Machine-learning estimates, not calculations

We ran estimated DFT-HSE06 on As on O's site next to Be on Ga's site in beta-Ga2O3 (C2/m) and found that its pair binding energy (positive if bound) for (As_O–Be_Ga)²⁺ from As_O³⁺ + Be_Ga⁻ is 2.36 eV.
We ran ML-predicted DFT-HSE06 on P on Si's site next to interstitial Fe in α-quartz SiO2 (P3221) and found that its pair binding energy (positive if bound) for (P_Si–Fe_i)²⁺ from P_Si⁺ + Fe_i⁺ is -1.3 eV.
When the Cl-Zn pair (Cl_O–Zn_In) in bixbyite In2O3 (Ia-3) is calculated with ML-predicted DFT-HSE06, the pair binding energy (positive if bound) for (Cl_O–Zn_In)⁰ from Cl_O⁺ + Zn_In⁻ is 1.1 eV.
When the Fe-W pair (Fe_Be–W_Be) in wurtzite BeO (P6_3mc) is calculated with ML-estimated DFT-HSE06, the pair binding energy (positive if bound) for (Fe_Be–W_Be)⁴⁻ from Fe_Be²⁻ + W_Be²⁻ is -0.06 eV.
When the Te-Zn pair (Te_O–Zn_Ge) in argutite (GeO2) is calculated with ML-DFT-HSE06, the pair binding energy (positive if bound) for E_F = E_v + E_g/2 is 1.3 eV.
When the Mg-Si pair (Mg_Si–Si_C) in 4H-SiC (P6_3mc) is calculated with estimated DFT-HSE06, the pair binding energy (positive if bound) for (Mg_Si–Si_C)²⁻ from Mg_Si²⁻ + Si_C⁰ is -0.3 eV.
When Sr on B's site next to a vacancy of B in h-BN (P63/mmc) is calculated with ML-estimated DFT-HSE06, the pair binding energy (positive if bound) for (Sr_B–V_B)²⁻ from Sr_B⁻ + V_B⁻ is 2.48 eV.
When the Fe-P pair (Fe_Al–P_N) in AlN is calculated with ML-estimated DFT-HSE06 (remark: shallow levels aren't counted), the charge-state transition level (-/0) referenced to the VBM is 3.39 eV.
We ran estimated DFT-HSE06 on diffusion of interstitial Sn in cuprite Cu2O (q=+4) and found that its migration barrier is 1.27 eV.
We ran ML-DFT-HSE06 on vanadium (V, which isn't a vacancy) on Ge's site next to interstitial K in zinc-blende SiGe (F-43m) (an ordered alloy) and found that its pair binding energy (positive if bound) for (vanadium_Ge–K_i)⁰ from vanadium_Ge⁻ + K_i⁺ is 0.64 eV.
We ran estimated DFT-HSE06 on the Hf-P pair (Hf_Zr–P_O) in m-ZrO2 and found that its pair binding energy (positive if bound) for neutral pair from neutral constituents is 0 eV.
When diffusion of interstitial S in bixbyite Y2O3 (q=-2) is calculated with ML-predicted DFT-r2SCAN, the migration barrier is 1.7 eV.